Approximate values: calculated results with some random noise added.

When substitutional Se on Si site 2 of plane 2, with 4 Si nearest neighbors, in sample 4 of an amorphous Ni0.50Si0.50 contact to Si is treated with approximate r²SCAN (VASP, unrelaxed, k points: 4), the dopant segregation energy referenced to the bulk is about -1.48 eV.
For B for Ge in the film (site 5, with 5 Ti and 3 Ge as neighbours) at a contact of amorphous Ti0.50Ge0.50 on Ge, sample 3, the dopant segregation energy referenced to the bulk at the approximate HSE06 (VASP, unrelaxed, k points: 2) level of theory is -0.26 eV.
Here the dopant segregation energy referenced to the bulk for C for Ge in the film (site 24, with 7 Ti as neighbours) at a contact of amorphous Ti0.50(Si,Ge)0.50 on Si0.5Ge0.5, wide sample 6 is given by approximate r²SCAN (VASP, relaxed) as -0.34 eV.
Our approximate HSE06 + spin-orbit coupling estimate of the dopant segregation energy referenced to the bulk for a-Ti0.50(Si,Ge)0.50/Si0.5Ge0.5 interface model 22 with P_Ge in plane 5 (site 3, first shell of 2 Ge and 2 Si) is -0.83 eV.
What does approximate r²SCAN (VASP, relaxed, k points: 4, spin orbit: False) give for the dopant segregation energy referenced to the bulk of Sb for Si in plane 2 (site 4, with 3 Ti and 2 Si as neighbours) at a contact of amorphous Ti0.50Si0.50 on Si, sample 11? -1.71 eV.
This section concerns B for Si in the film (site 4, with 3 Ti, 1 Ge and 2 Si as neighbours) at a contact of amorphous Ti0.50(Si,Ge)0.50 on Si0.5Ge0.5, wide sample 9, whose dopant segregation energy referenced to the bulk in approximate HSE06 (Ansatz, unrelaxed) is about -0.22 eV.
In this work, the dopant segregation energy referenced to the bulk for aluminum replacing silicon at site 2 (surrounded by 2 Ge and 2 Si) in atomic layer 2 of sample 3 of an amorphous Ti0.50(Si,Ge)0.50 contact on Si0.5Ge0.5 at the approximate HSE06 + spin-orbit coupling level is -0.9 eV.
For Sb for Si in plane 2 (site 4, with 1 Co and 4 Si as neighbours) at a contact of amorphous Co0.50Si0.50 on Si, sample 2, we find the approximate r²SCAN (VASP, relaxed, cells: 2, spin orbit: False) dopant segregation energy referenced to the bulk to be about -0.8 eV.
The approximate HSE06 + spin-orbit coupling dopant segregation energy referenced to the bulk for interstitial C in the amorphous film of an a-Ti0.33(Si,Ge)0.67/Si0.5Ge0.5 contact (site 2, coordinated by 1 Ti, sample 4) is -0.62 eV.
For S for Si in plane 1 (site 1, with 2 Ti and 3 Si as neighbours) at a contact of amorphous Ti0.33Si0.67 on Si, sample 1, we find the approximate r²SCAN (VASP, relaxed) dopant segregation energy referenced to the bulk to be -1.67 eV.
